ML-r²SCAN gives amorphous Ge21Si5Se74 (remark: a learned potential made the glass) a static dielectric constant of 7.32.
ML-r²SCAN predicts that Al3Re on top of a-SiO2 (remark: a learned potential made the glass; this method failed a lab check) has an eWF of 3.90 eV.
ML-r²SCAN predicts that C in Al at 700 K has a grain boundary segregation free energy of -0.46 eV.
ML-r2SCAN+rVV10 gives monoclinic AgIn2PS2 (Cm, no. 8) an average electron effective mass of 0.117 m_e.
ML-r2SCAN+rVV10 predicts that the hexagonal BN(0001)/orthorhombic NiFe2O4(100) [spinel (110)] interface (remark: this method failed a lab check) has an interface separation energy of 0.41 J m-2.
ML-r2SCAN+rVV10 with HSE06 band edges gives monolayer h-BN on VS2 (remark: this method failed a lab check) an n-type Schottky barrier height of 3.99 eV.
ML-r2SCAN+rVV10 with HSE06 band edges predicts that monolayer InSe on NiSi2(111) (remark: this method failed a lab check) has an n-type Schottky barrier height of 0.48 eV.
ML-r2SCAN+rVV10 gives the hexagonal PtSn(10-11)/cubic AlAs(110) interface (remark: this method failed a lab check) an interface separation energy of 1.63 J m-2.